compound  space group  system  method  remark  result
I4/mmm Hf3Te2(001) on Pmmn CuTe(001), fit 2  -  -  ML-r2SCAN+rVV10  this method failed a lab check  interfacial work of separation 0.32 J/m2
Au1 Cu2 Tl1  P4/mmm, #123  -  ML-DFT (r2SCAN)  -  bulk elastic modulus 102 GPa
Ge1 Mn2 O12 Ti3  P-42_1m, #113  -  ML-r2SCAN+U  -  elastic shear modulus 127 GPa
Ga3As2Se5O3  Ama2  at 300 K  ML-r2SCAN+rVV10  -  isotopically pure κph 1.62 W/m·K
K1 Sb3 Si2  C2/c, #15  temperature: 300  ML-DFT (r2SCAN)  -  r2SCAN-BTE orientationally averaged lattice thermal conductivity at 300 K in the isotopically pure limit 0.81 W/m·K
amorphous tin tungsten gallium oxide (W/(Sn+W+Ga) = 0.13, Ga/(Sn+W+Ga) = 0.13)  -  -  ML-r2SCAN with HSE06's shift  a learned potential made the glass; this method failed a lab check  estimated Tauc bandgap Eg 3.04 eV
RbDyS2 (11-20)/ferroelectric orthorhombic HfO2 (100) stack  -  -  ML-r2SCAN+rVV10  this method failed a lab check  interfacial work of separation 0.92 J/m2
Ag (111) on top of RuGa2 (111)  -  -  ML-r2SCAN+rVV10 with HSE06 band edges  this method failed a lab check  electron barrier height 0.88 eV
Ag1 Cl6 Cr1 Rb2  P-3m1, #164  -  ML-hybrid DFT (HSE06)  -  estimated E_gap 3.32 eV
Cl1 F1 Hf2 Mg6 N6  Fm-3m, #225  -  ML-DFT (r2SCAN)  -  mh* 1.17 m_e
In1 O8 Rb3 V2  P-3m1, #164  -  ML-DFT (r2SCAN)  -  high-frequency relative permittivity 3.21
Ca3 O7 Si2  Cmme, #67  -  ML-r2SCAN+U  -  ΔEf -3.31 eV atom⁻¹
S4 Sr1 Y2  Pnma, #62  -  ML-r2SCAN and r2SCAN+rVV10  -  high-frequency relative permittivity 5.43
Ca0.5Pb0.5TiO3/SrSn0.5Ti0.5O3 on KTa0.5Nb0.5O3(001)  -  -  an ML model of a dielectric-dependent hybrid + spin-orbit coupling  this method failed a lab check  conduction-band offset (SrSn0.5Ti0.5O3 minus Ca0.5Pb0.5TiO3) 1.24 eV
Cd1 Ni1 Sn1  F-43m, #216  -  ML-r2SCAN+rVV10  -  bulk elastic modulus 99 GPa
P-3m1 La2O3(0001) on R3m MoS2(0001)  -  -  ML-r2SCAN+rVV10 with HSE06 band edges  -  valence-band offset (La2O3 minus MoS2) -0.80 eV